# Predictions of a model fitted to DFT for known or invented materials (not simulated directly)

barium metaniobate (001) covered by titanium carbide (100) was studied in ML-r2SCAN+rVV10 (remark: this method failed a lab check), where its ideal work of separation (W_sep) equals 1.01 J/m². Ca₃Ti₂O₇(100) covered by strontium orthotitanate (001), lattice match 2 was studied in ML-r2SCAN+rVV10 (remark: this method failed a lab check), where its ideal work of separation (W_sep) equals 1.69 J/m².